Estimated by a model fitted to DFT

## tetragonal LaOBr(001) with a tetragonal Cu₂ZnSiTe₄(110) overlayer
ML-r²SCAN+rVV10 results
separation work: 0.21 J m-2

## Cmcm YGe3(001) on P-3m1 PtTe2(0001)
ML-r²SCAN+rVV10 results
separation work: 0.91 J m-2

## Rh(111) deposited on Mo₂N(101) (anti-anatase structure)
ML-r²SCAN+rVV10 results
remark: this method has passed no lab check, and failed one on pairs that react
ideal work of separation (W_sep): 4.11 J m-2

## orthorhombic Bi₂MoO₆(120) with a hexagonal Mg(0001) overlayer
ML-r²SCAN+rVV10 results
remark: this method failed a lab check: work of separation
separation work: 2.03 J m-2

## cubic Fe(100) with an orthorhombic Pd₇Se₄(100) overlayer
ML-r²SCAN+rVV10 results
separation work: 2.73 J m-2

## P63/mmc K3Bi(0001) on R-3 ZnTiO3(0001)
ML-r²SCAN+rVV10 results
separation work: 0.93 J m-2

## wurtz-stannite Cu₂MgSiSe₄(010) with an orthorhombic CuTe(001) overlayer
ML-r²SCAN+rVV10 results
remark: this method failed a lab check: work of separation
separation work: 0.29 J m-2

## body-centered cubic W(111) with a hexagonal Re(0001) overlayer
ML-r²SCAN+rVV10 results
separation work: 5.14 J m-2